# Approximate values from a learned model for known or invented materials (not simulated directly)

## Ba3Ca2Si5Ge10Pt5 in I4mm
ML-r2SCAN results
g(E_F): 0.354 per eV per atom

## orthorhombic Hg5Pd3Na in Aem2
ML-r2SCAN results
g(E_F): 0.321 per eV per atom

## cubic AgPdGaCa in F-43m
ML-r2SCAN results
g(E_F): 0.424 per eV per atom

## rhombohedral AlCu2RuSc4 in R-3m
ML-r2SCAN results
g(E_F): 0.575 per eV per atom

## NiSbGa in Pmmm
ML-r2SCAN results
g(E_F): 0.393 per eV per atom

## CdBiTe in I4/mmm
ML-r²SCAN+rVV10 results
g(E_F): 0.209 per eV per atom

## orthorhombic IrVHf in Imma
ML-r2SCAN results
g(E_F): 0.607 per eV per atom

## HfTi2Mn in Immm
ML-r2SCAN results
g(E_F): 0.612 per eV per atom